Task: estimate the ML-r²SCAN+rVV10 with HSE06 band edges result for the Pd (111)–SrO (110) interface.
Answer: ΦBn 2.4 eV

Task: estimate the ML-r²SCAN+rVV10 with HSE06 band edges result for R-3m RbLaO2(10-11) on Fm-3m Li2S(110).
Answer: VBO (film − the substrate) -0.4 eV